At the ML-HSE06 level, CH4AgClN2S (Pbca, #61) shows a predicted band gap of 4.1 eV.